* Ca4Bi2O(001) on top of ZnSnAs2(110): ML-r2SCAN+rVV10 interface dipole -0.95 eV
* orthorhombic ordered TiSi0.5Ge0.5O4 in Fmm2, at 300 K: ML-r²SCAN frequency below which heat is carried (50%) 107 cm-1